Task: estimate the ML-DFT-r2SCAN result for Si(110) covered by TaPd2, with interfacial Te.
Answer: interfacial energy σ 0.32 J m-2

Q: What does ML-DFT-r2SCAN give for ZnO(10-10) covered by RhPb2?
A: The interfacial energy σ is 0.93 J m-2.

Task: estimate the ML-DFT-r2SCAN result for AlSb(110) covered by LaSn3.
Answer: interfacial energy σ 0.16 J m-2

Q: What does ML-DFT-r2SCAN give for Si(110) covered by Hf5Si3, with interfacial Al?
A: The interfacial energy σ is 0.87 J m-2.

Task: estimate the ML-DFT-r2SCAN result for 4H-SiC(0001) covered by YAs.
Answer: interfacial energy σ 2.14 J m-2

Task: estimate the ML-DFT-r2SCAN result for AlGaN2(0001) covered by Ni3B.
Answer: interfacial energy σ 1.94 J m-2

Task: estimate the ML-DFT-r2SCAN result for InAs(110) covered by ScIn3.
Answer: interfacial energy σ 0.29 J m-2

Q: What does ML-DFT-r2SCAN give for Ta2Si on GaN(0001)?
A: The interfacial energy σ is 1.51 J m-2.

Task: estimate the ML-DFT-r2SCAN result for YAs on BeTe(001).
Answer: interfacial energy σ 0.21 J m-2

Q: What does ML-DFT-r2SCAN give for HfC on CdZnTe2(110)?
A: The interfacial energy σ is 1.05 J m-2.

Q: What does ML-DFT-r2SCAN give for Cd2SeTe(110) covered by Sn?
A: The interfacial energy σ is 0.38 J m-2.

Task: estimate the ML-DFT-r2SCAN result for AlP(001) covered by TiB.
Answer: interfacial energy σ 1.14 J m-2